Estimates from a network trained on simulations for real and hypothetical materials.

Formula, Symmetry, System, Method, Result
SrMgZnF6, P-31c, at 300 K, ML-r2SCAN+U, monoisotopic lattice thermal conductivity 3.5 W/(m·K)
RaGa2O4, P3m1, -, ML-r2SCAN, "average lattice thermal conductivity κL at 300 K without isotope scattering (Boltzmann transport equation, r2SCAN) 1.43 W/(m·K)"
TlHP2O7, P2_1/c, temperature: 300, ML-r2SCAN, "average lattice thermal conductivity κL at 300 K without isotope scattering (Boltzmann transport equation, r2SCAN) 1.25 W/(m·K)"
LuAlPt2F14, P-6, absolute temperature 300 K, ML-r2SCAN, monoisotopic lattice thermal conductivity 2.54 W/(m·K)